Estimates, from a fitted model

For each compound: ML-estimated energy gap [eV]; ML-estimated Young's modulus [GPa]; ML-estimated volume per atom [Å³]
Li₁₂Mo₃H₄O₁₇: 4.6 53 11.4
LiCe₂CdP₃: 0.8 94 23
In₂FeS₃.₈₃Se₀.₁₇: 1.4 61 22
Ag₂TiTe₀.₇Se₀.₃O₆: 2.4 81 13.0
Mn₂H₂SeO₅ (Pnma): 3.9 71 11.5
LiBr0.5Cl0.5: 7.8 44.6 19.2
In₀.₇Au₀.₃I₃: 1.8 14.7 42
Rb₁.₂TbH₄.₈C₄O₆F: 5.0 36.5 11.9
CaHf2IN3: 2.4 134 17.2
Cu₃PBO₇: 2.9 106 10.8
BaLuAgSe3: 2.1 67 26
AuBiTeO₆ (P312): 2.4 123 13.8
Pb₀.₂₅In₀.₇₅Te: 0.56 38.2 32
Rb₂Ga₃AgSe₆: 1.9 35.0 28
Na₂SnSeO₆: 3.6 113 12.0
K2GaCu2S4: 2.2 47.0 22